# Estimates from a network trained on simulations for real and hypothetical materials

When glassy HfO₂–La₂O₃–ZrO₂ (56.8 mol% HfO₂, 18.3 mol% La₂O₃, 24.9 mol% ZrO₂) is calculated with ML-r2SCAN+rVV10 (remark: a learned potential made the glass), the mass density is 7.54 g/cc. We ran ML-hybrid DFT (HSE06) on AgBeAlTe3 (Cc) and found that its estimated energy band gap is 2.31 eV. We ran ML-DFT (r2SCAN) on La3CuO (Pm-3m) and found that its B_0 is 69 GPa. When the francium copper cobalt sulfide FrCuCoS₂ (I4̄m2) is calculated with ML-DFT (r2SCAN), the shear elastic modulus is 24.3 GPa. We ran ML-r2SCAN+U+rVV10 on Be₃F₂₀Xe₂Zn (P2₁/c) and found that its E_form is -2.03 eV/atom. We ran ML-DFT (r2SCAN) on IrO2 on c-BN(001) and found that its γ_int is -1.76 J m⁻². When amorphous Si94La6 oxynitride with 29% N is calculated with ML-DFT (r2SCAN) (remark: a learned potential made the glass), the ε(0) is 6.25. We ran ML-HSE06 with spin–orbit coupling on the interface of InGaAs (In fraction 0.9375) with Hg₀.₁₈₇₅Cd₀.₁₂₅Mg₀.₆₈₇₅Se, coherently strained to (001)-oriented GaSb (remark: this method failed a lab check) and found that its VBO (first layer relative to the second layer) is 1.09 eV. We ran ML-r2SCAN+rVV10 on a (010) slab of K₃Mg₂NaO₈Si₂ (Pca2₁) and found that its surface energy σ is 0.87 J m⁻². When YScO3/La0.5Y0.5ScO3 on SrTiO3(001) is calculated with an ML model of a dielectric-dependent hybrid with spin–orbit coupling (remark: this method failed a lab check), the CBO (second layer relative to the first layer) is -0.43 eV. We ran ML-r2SCAN+rVV10 on H₄OPdSr₃ (P4/mmm) and found that its shear elastic modulus is 32.0 GPa. When glassy B₂₃Te₃₆Se₄₁ (at.%) is calculated with ML-r2SCAN with HSE06's shift (remark: a learned potential made the glass; this method failed a lab check), the estimated optical band gap (Tauc) is 1.12 eV. When Cr on W's site in YWN3 (C2/c) is calculated with ML-hybrid DFT (HSE06) (remark: further charges may be stable), the (0/-1) defect level above the top of the valence band is 2.10 eV. When LaAl0.5Ga0.5O3/KNbO3 on GdGaO3(001) is calculated with an ML model of a dielectric-dependent hybrid with spin–orbit coupling (remark: this method failed a lab check), the CBO (second layer relative to the first layer) is -2.85 eV. We ran ML-hybrid DFT (HSE06) on the nickel platinum antimonide NiPtSb (R3̄m) and found that its estimated energy band gap is 0.00 eV. We ran ML-r2SCAN with hybrid band edges on amorphous DyGaO3 on Si (remark: a learned potential made the glass; this method failed a lab check; 4f levels left out) and found that its conduction band offset (barrier for electrons) is 0.75 eV.